Output of a DFT surrogate for possibly hypothetical materials

* tetragonal Mg24Zn7PbW3O41 in I-4, No. 82: ML-r2SCAN effective mass of holes 4.4 m0
* tetragonal BaPbZr2O6 in I4mm, No. 107: ML-r²SCANh static dielectric constant κ 78